Machine-learning estimates, not calculations

ML-estimated HSE06 predicts that substitutional Cl on the O site directly beside a single Cr interstitial in α-quartz GeO2 [P3121] has a pair binding energy (Cl_O(+1) + Cr_i(0) → Cl_O–Cr_i(+1)) of 0.44 eV.

surrogate HSE06 gives the Ca_Ga-V_Ga complex in monoclinic Ga2O3 an energy lowering upon pairing, Ca_Ga(-1) + v_Ga(-2) → Ca_Ga–v_Ga(-3) of -0.2 eV.

estimated HSE06 gives Na atom at an interstitial site with charge +1 in YOF (rhombohedral) a kinetic barrier to long-range diffusion of 1.88 eV.

ML-predicted HSE06 gives the As_Hf-N_i pair in monoclinic HfO2 a neutral complex dissociation energy of 2.29 eV.